Machine-learning estimates, not calculations

ML-HSE06 gives B on Hf's site next to interstitial Li in m-HfO2 a binding energy (positive if they attract) (B_Hf(+1) + Li_i(+1) → B_Hf–Li_i(+2)) of 1.07 eV.

ML-estimated HSE06 predicts that As on Hf's site next to Te on O's site in HfZrO4 (space group Pc) (an ordered alloy) has a binding energy of the pair in charge state -5 of 0.83 eV.

surrogate HSE06 gives F on C's site next to Ta on C's site in 4H-SiC a binding energy (positive if they attract) (F_C(0) + Ta_C(-1) → F_C–Ta_C(-1)) of 2.26 eV.

ML-HSE06 predicts that boron in place of one indium atom paired with germanium in place of one indium atom in bixbyite In2O3 has a neutral binding energy of 0.17 eV.

estimated HSE06 gives the In vacancy adjacent to the Ge_In substitutional defect in InGaZnO4 (space group P2/m) (an ordered alloy) a binding energy (attraction positive) for Ge_In(+1) + v_In(0) + h⁺ → Ge_In–v_In(+2) of 0.55 eV.

ML-predicted HSE06 predicts that Te on O's site next to interstitial Mg in rock-salt MgO has a binding energy at E_F = the conduction band's bottom of 0.8 eV.

surrogate HSE06 predicts that Te occupying one O site in the first coordination shell of Si occupying one La site in hexagonal La2O3 (space group P-3m1) has a binding energy for Si_La(+1) + Te_O(+2) → Si_La–Te_O(+3) of 1.29 eV.

ML-HSE06 predicts that the F_i-K_i complex in α-quartz SiO2 has a binding energy associated with F_i(-1) + K_i(+1) → F_i–K_i(0) of 1.52 eV.

surrogate HSE06 predicts that the C_O-Zn_Sn pair in rutile SnO2 has a binding energy (positive if they attract) (C_O(+2) + Zn_Sn(-2) → C_O–Zn_Sn(0)) of 2.81 eV.

surrogate DFT-HSE06 predicts that a defect pair of a vanadium substitutional and a tellurium substitutional in diamond-cubic germanium (space group #227) has an association energy (energy cost of separating the pair) for (Te_Ge-vanadium_Ge)^{+} from Te_Ge^{2+} + vanadium_Ge^{-} of 1.18 eV.

ML-HSE06 gives substitutional S on the Si sublattice next to an extra, interstitial Co atom in silicon a defect-pair binding energy for S_Si(0) + Co_i(+1) → S_Si–Co_i(+1) of 0.9 eV.

ML-estimated HSE06 gives interstitial Li as a nearest neighbour of Ba on the Zr sublattice in zircon (ZrSiO4) a binding energy (positive if they attract) (Ba_Zr(-2) + Li_i(+1) → Ba_Zr–Li_i(-1)) of 1.05 eV.